compound  space group  functional  result
Ta₃Nb₂Al  Cmmm  ML-DFT-r2SCAN  plasma frequency ω_p 4.33 eV
Sc₃Zn₂As₂  Cmmm  ML-DFT-r2SCAN  plasma frequency ω_p 3.18 eV
Ca₃MgZr₂Ir₄  Pmm2  ML-DFT-r2SCAN  plasma frequency ω_p 2.99 eV
DyHo₂Tc₆  P2/m  ML-DFT-r2SCAN  plasma frequency ω_p 3.33 eV
Li2Ca5In5Te4Ir2  Cmce  ML-r2SCAN+rVV10  plasma frequency ω_p 2.28 eV
Mg₅Ni₄In  P4/mmm  ML-DFT-r2SCAN  plasma frequency ω_p 5.50 eV
Cr₁₂Pt₃Si  Pmmm  ML-DFT-r2SCAN  plasma frequency ω_p 1.78 eV
MnV4Co3P8  P-3m1  ML-DFT-r2SCAN  plasma frequency ω_p 2.28 eV
Sr₇HoTiGa₇Au₄  R3m  ML-DFT-r2SCAN  plasma frequency ω_p 2.09 eV
IrPdGe₆  P4/mmm  ML-DFT-r2SCAN  plasma frequency ω_p 4.69 eV
Ti₂VPt  P4/mmm  ML-DFT-r2SCAN  plasma frequency ω_p 3.45 eV
PtIrGe  Pnma  ML-DFT-r2SCAN  plasma frequency ω_p 3.76 eV
Na2Ta8C9  R-3m  ML-DFT-r2SCAN  Drude plasma frequency calculated with r2SCAN 3.59 eV
ordered Sr₀.₄Ca₀.₆IrAu₃  P1̄  ML-r2SCAN+rVV10  plasma frequency ω_p 2.90 eV
Ag₃Au₄Pd  P4/mmm  ML-DFT-r2SCAN  plasma frequency ω_p 7.13 eV
FeTeSe  P213  ML-DFT-r2SCAN  plasma frequency ω_p 1.17 eV
Y₁₂In₃Ag₂Pt  Pmmm  ML-DFT-r2SCAN  plasma frequency ω_p 1.62 eV
Mn₂Sn(PO₄)₃  R3̄c  ML-r2SCAN+U  plasma frequency ω_p 0.88 eV
Zr₆FeBi₂  P6̄2m  ML-DFT-r2SCAN  plasma frequency ω_p 2.50 eV
Ca₈Cu₂Au  I4₁22  ML-DFT-r2SCAN  plasma frequency ω_p 2.84 eV
ScCu₄B  P6/mmm  ML-DFT-r2SCAN  plasma frequency ω_p 5.34 eV
VRhRe₁₄  P4/mmm  ML-DFT-r2SCAN  plasma frequency ω_p 5.91 eV
NaNi₄Sb₂Se₁₀  C2/m  ML-r2SCAN+rVV10, from the Fermi surface  average plasma frequency ω_p 1.68 eV
Mn2As  Pm  ML-DFT-r2SCAN  plasma frequency ω_p 1.58 eV
Rh₃Se₂  C2/c  ML-DFT-r2SCAN  plasma frequency ω_p 2.78 eV
Mn₃Zn₂Fe₅Co₅Rh₅  Cm  ML-DFT-r2SCAN  plasma frequency ω_p 3.86 eV
Ti₂₀Zn₃Au₂N₁₀  Pmmn  ML-DFT-r2SCAN  plasma frequency ω_p 2.15 eV
Pt₂ZrSe₃  P2₁/m  ML-r2SCAN+rVV10  plasma frequency ω_p 2.56 eV
Sc₄Au₂Ga₅  P2/m  ML-DFT-r2SCAN  plasma frequency ω_p 4.07 eV
As₃P  Cmcm  ML-DFT-r2SCAN  plasma frequency ω_p 2.56 eV
Sr₃Cu₂Si₂Sn₉Mo₆  P6/mmm  ML-DFT-r2SCAN  plasma frequency ω_p 2.36 eV
NdAg₂Zn₂  P4  ML-DFT-r2SCAN  plasma frequency ω_p 4.54 eV